ML-r²SCAN gives La2Ni5Co (I4mm) an estimated band gap of 0.00 eV. ML-r²SCAN gives La2AgZn4Al3 (P-4m2) a plasma frequency of 4.44 eV. ML-r²SCAN predicts that the (010) surface of MoY2O6 (Pmn21) has an ionization energy of 6.84 eV. ML-r²SCAN gives the (001) surface of Ba6Ca4As4P2O25 (P-1) an ionization energy of 5.16 eV. ML-r²SCAN gives Ti8SnGeAu2C4 (P-6m2) an estimated band gap of 0.00 eV. ML-r²SCAN predicts that a-SiO2/a-HfO2 (oxide layer: 50% Ta + 50% Y, 3.6×10¹⁴ cations/cm²) (remark: a learned potential made the glass; this method failed a lab check; the HfO2 is largely crystalline) has a threshold shift of -0.194 V. ML-r2SCAN+D3 gives amorphous SiAsSeS (atomic ratio Si:As:Se:S = 6:13:47:34) (remark: a learned potential made the glass) a formation energy of -0.05 eV/atom. ML-r2SCAN+rVV10 predicts that Sn2RuSe6 (I4/mmm) has an energy of formation of -0.23 eV/atom.